About these data: all values are estimated by a machine-learned model of the named method and are neither calculated nor measured. Some random noise has been added.

Checked the ML-predicted HSE06 defect-pair binding energy (all species neutral, positive for attraction) for B at a site normally held by Sn next to Be substituting for Sn in SnO2 (P42/mnm) and got 0.4 eV.
The defect binding energy (pair and separate parts all uncharged, positive means bound) that ML-predicted HSE06 assigns to zinc-blende CdTe with the V_Cd defect sitting right next to Ti on the Cd sublattice is about 1.7 eV.
The short answer is that the ML-predicted HSE06 defect-pair binding energy (all species neutral, positive for attraction) for a defect pair in zinc-blende GaAs with the As monovacancy next to the B_Ga substitutional defect is about 0.39 eV.
Using ML-predicted HSE06, we find that the neutral-pair binding energy for GaN with a single C atom replacing N sitting right next to an extra Al atom between lattice sites is 3.9 eV.
The ML-predicted HSE06 number for the defect-defect binding energy of the nearest-neighbour configuration of P substituting for O and the W_i defect in monoclinic ZrO2 (remark: all defects neutral) is about 3.6 eV.
Turning to the defect formed when the V_Ti defect captures an interstitial Pt atom in TiO2 (I41/amd), the ML-predicted HSE06 pair binding energy (energy of the isolated neutral defects minus that of the neutral pair) amounts to about 6.7 eV.
We consider an extra Zr atom between lattice sites in the first coordination shell of a single In atom replacing Ga in GaAs (F-43m), for which the ML-predicted HSE06 pair stabilization energy (energy saved by combining two neutral defects into a neutral complex) is about 0.4 eV.
System: the Pd_i defect adjacent to an interstitial Al atom in zircon, ZrSiO4; functional: ML-predicted HSE06; neutral-pair binding energy (positive when the pair is more stable than its separate neutral parts): about 1.5 eV.
With exchange and correlation described by ML-predicted HSE06, the pairwise binding energy for substitutional Be on the Mo site immediately neighbouring substitutional Te on the S site in bulk 2H-MoS2 (remark: all defects neutral) is about 0.5 eV.
The ML-predicted HSE06 prediction for the binding energy (separated minus paired, all defects neutral) of an interstitial Li atom and an interstitial Na atom in adjacent positions in the In2O3 lattice is 0.66 eV.
For the Nb_i defect as a nearest neighbour of the P_As substitutional defect in zinc-blende BAs, the association energy (energy released on pairing, with all species neutral) expected from ML-predicted HSE06 is 1.0 eV.
For monoclinic ZrO2 containing Li at an interstitial site and Cl at an interstitial site as nearest neighbours, ML-predicted HSE06 gives the neutral-pair binding energy (positive when the pair is more stable than its separate neutral parts) as 3.47 eV.
If you need the pairing energy (isolated neutral defects minus neutral pair, positive if bound) for the 1NN complex of Cl at an interstitial site with substitutional N on the Se site in WSe2 (P63/mmc), ML-predicted HSE06 gives 1.72 eV.
System: the Al interstitial in the first coordination shell of an extra Sc atom between lattice sites in fluorite CeO2; functional: ML-predicted HSE06; neutral-state binding energy: about 0.6 eV.
With the ML-predicted HSE06 functional, the neutral-state binding energy for Cl substituting for O directly beside substitutional Hf on the Ti site in SrTiO3 (I4/mcm) works out to 0.2 eV.
Modelling an extra S atom between lattice sites next to a vacancy on the O sublattice in Al2O3 (R-3c) with ML-predicted HSE06, one finds that the defect-pair binding energy (all species neutral, positive for attraction) is 10.8 eV.
